Values estimated by a neural network (not calculations):

Crystal	Space group	System	Method	Remark	Result
RhCr electrode on a-Al2O3	-	-	ML-r2SCAN	a learned potential made the glass	unrelaxed work of adhesion 1.80 J/m^2
Pt3Ga2Sb	No. 62	(031) facet	ML-r2SCAN	-	work function φ 4.65 eV
Hf3Zr3TaAl6Ir9	No. 71	-	ML-r2SCAN	-	shear modulus 102 GPa
largely disordered AlHf on amorphous SiO2	-	-	ML-r2SCAN	a learned potential made the glass	unrelaxed work of adhesion 2.38 J/m^2
LiTi2Cl6	No. 12	-	ML-r²SCAN+U+rVV10	-	ΔEf -1.93 eV per atom
Li5Ce5B48	No. 47	-	ML-r2SCAN	-	bulk elastic modulus 162 GPa
Pd2As–SiGe(001) interface	-	-	ML-r²SCAN with HSE06 band edges	this method failed a lab check	barrier height ΦBn 0.77 eV
Ruddlesden-Popper K3Cu2F7	-	-	ML-HSE06	-	predicted Eg 3.15 eV
Mg3TcN4	No. 31	neutral vacancy on the N sublattice, at the N-rich extreme	ML-r2SCAN	-	formation energy E_f 2.29 eV
interface of In0.75Al0.25As with AlAs grown on InP(001)	-	-	ML-HSE06 with spin–orbit coupling	this method failed a lab check	hole barrier from In0.75Al0.25As into AlAs 0.32 eV
Nb2Rh5Si	No. 55	-	ML-HSE06	-	predicted Eg 0.00 eV
KLi3Er4S8	No. 2	-	ML-r²SCAN+rVV10	-	bulk elastic modulus 51.0 GPa
interface of BiAl0.75Sc0.25O3 with LaAlO3 grown on BiAl0.75Sc0.25O3(001)	-	-	an ML model of a dielectric-dependent hybrid with spin–orbit coupling	this method failed a lab check	hole barrier from BiAl0.75Sc0.25O3 into LaAlO3 1.01 eV
Ag	Fm-3m	dilute Mn solute	ML-r2SCAN	-	solution energy relative to the elemental solute 0.21 eV
InSbSe3	No. 36	(010) facet, from the bulk band edges	ML-r²SCAN+rVV10	-	VBM depth below vacuum 5.44 eV
PdOs4Zn12	No. 204	-	ML-r2SCAN	-	ΔEf 0.00 eV per atom
CaGe2LiO7	C2	-	ML-r²SCAN+U	without LO-TO splitting	ω_max(Γ) 967 cm⁻¹
amorphous Al38Si26Co24P12 oxide	-	-	ML-r2SCAN	a learned potential made the glass	static relative permittivity 6.54
Ba8Sr3Ca2Y4Sc	No. 187	-	ML-r2SCAN	-	bulk elastic modulus 14.4 GPa
Ba2Ag2GePdS5	No. 12	(131) facet	ML-r2SCAN	-	VBM depth below vacuum 4.71 eV
CuAlSi2As4	No. 121	Si-on-As antisite, at the chemical potential limit most favorable to the defect	ML-r²SCAN+rVV10 with HSE06 band edges	further charges may be stable	formation energy ΔEf with the Fermi level at the center of the bandgap 0.77 eV
BePtO3	No. 63	-	ML-r²SCAN+rVV10	-	ΔEf -1.51 eV per atom
amorphous Hf81Si11Al8 oxynitride with 32% N	-	-	ML-r²SCAN with HSE06's shift	a learned potential made the glass; this method failed a lab check	predicted Tauc band gap 3.79 eV
Na3Li9Rh4F24	No. 15	-	ML-r²SCAN+U and HSE06	-	electronic dielectric constant 2.25
Al4Ga2Ni3Rh3	No. 12	-	ML-r2SCAN	-	shear modulus 71 GPa
amorphous Si59Te41	-	-	ML-r²SCAN with HSE06's shift	a learned potential made the glass; this method failed a lab check	predicted Tauc band gap 1.06 eV
Ag4Bi4Te3SeF8	No. 46	-	ML-r2SCAN	-	effective hole mass 0.68 m0
corundum-type Mg4Nb2O9(0001)/kesterite-type Cu2ZnSnS4(100) stack	-	-	ML-r²SCAN+rVV10 with HSE06 band edges	-	hole barrier from Mg4Nb2O9 into Cu2ZnSnS4 0.03 eV
Co(Br) alloy at 900 K	-	-	ML-r2SCAN	-	ΔG_seg at grain boundaries -1.18 eV
F4Pd12Sn	No. 229	-	ML-r2SCAN	-	plasma frequency ωp 2.74 eV
C12H18N4O2	No. 15	-	ML-r²SCAN+rVV10	-	effective hole mass 6.7 m0
interface of Ca0.5Pb0.5Hf0.25Sn0.75O3 with Ba0.5Pb0.5TiO3 grown on K0.5Na0.5TaO3(001)	-	-	an ML model of a dielectric-dependent hybrid with spin–orbit coupling	this method failed a lab check	electron barrier from Ca0.5Pb0.5Hf0.25Sn0.75O3 into Ba0.5Pb0.5TiO3 -1.55 eV